ML estimates for real and hypothetical materials (not first-principles results)

We ran ML-r2SCAN on a (001)-oriented surface of SnPt$_2$Dy$_2$ (C2/c, #15) and found that its WF is 3.53 eV.